compound, space group, method, refractive index along the c axis at 589 nm
Cd₂AgCs₃F₈, "P3̄m1, trigonal", ML-r2SCAN+rVV10 shifted to the HSE06 gap, 1.56
InNa₃As₂, "Ibam, orthorhombic", ML-r2SCAN+rVV10 shifted to the HSE06 gap, 3.55
Cu2O(SeO3), P21/c, ML-r2SCAN shifted to the HSE06 gap, 2.07
KSrRhCl6, P-31c, ML-r2SCAN+rVV10 shifted to the HSE06 gap, 1.78